Estimates, from a fitted model

# ML-estimated Debye temperature [K]; ML-estimated bulk modulus [GPa]; ML-estimated heat of formation [eV per atom]; ML-estimated atomic volume Ω [Å³]; ML-estimated thermal conductivity λ [W m⁻¹ K⁻¹]
LuInCo = 249 91 -0.37 19.46 10.7
YCoGe$_{3}$ = 337 102 -0.57 17.54 18.3
LiGa$_{2}$Cr = 362 72 -0.22 14.45 11.5
Se$_{0.93}$Zr$_{0.07}$ = 162 17.6 -0.27 27.4 0.83
LuGaP$_{2}$ = 297 81 -0.96 21.5 7.2
ZnTe$_{0.99}$O$_{0.01}$ = 223 51 -0.60 27.9 8.7
BaAg$_{2}$SiSe$_{4}$ = 178 42.3 -0.90 25.8 0.469
Sr2MgSb2 = 226 34.7 -1.03 33.3 1.15
Sr3CaAl4Ni2S12 = 319 48.5 -1.58 21.7 1.15
Au$_{0.06}$Pd$_{0.94}$Te$_{2}$ = 206 64 -0.30 24.1 17.2
Cu$_{8}$GeTe$_{6}$ = 211 57 -0.14 21.8 1.12
Ce2Ga = 183 40.3 -0.46 28.2 3.46
P$_{8}$Cu$_{5}$ = 384 93 -0.18 16.08 3.26
Ta$_{3.7}$Sb$_{0.3}$ = 247 193 -0.09 18.40 11.7
Cr$_{1.84}$Fe$_{0.16}$GeC [P6$_{3}$/mmc] = 505 177 -0.14 11.31 11.1
SmRe$_{3}$ [Cmcm] = 212 188 -0.05 18.21 9.8
SrNi = 202 35.3 -0.04 26.5 7.8
Rb2Pd3S4 = 165 24.3 -0.80 24.4 1.89
TiCo$_{4}$Ge [F$\bar{4}$3m] = 410 198 -0.35 12.08 8.3
LaCo$_{4}$Sb$_{12}$ = 305 92 -0.28 22.6 3.67
Fe$_{3}$Ge$_{2}$Te$_{6}$ = 169 34.5 -0.17 24.8 1.71
ScCuSi = 501 117 -0.70 15.67 9.7
TaNi$_{2}$Bi = 193 147 -0.19 15.56 10.8
Al2Mo3Se = 361 164 -0.34 15.85 5.3
Ba3KCo4O12 = 324 77 -1.89 14.46 1.65
HoAlAs [P$\bar{6}$2m] = 302 79 -1.04 21.3 12.9
DySi₂Pd₂ = 328 142 -0.94 16.73 32.6
Ti$_{2}$V$_{3.09}$Si$_{0.91}$ = 467 157 -0.39 14.68 12.4
Yb$_{2}$LuAl$_{8}$ [P4/mmm] = 381 79 -0.39 19.50 35.0
BaAg$_{2}$SiS$_{4}$ = 223 49.6 -1.06 22.8 0.54
Co2Ge2N = 433 167 -0.13 12.15 12.2
Sr$_{2}$Os$_{2}$O$_{7}$ = 402 150 -2.01 12.95 3.45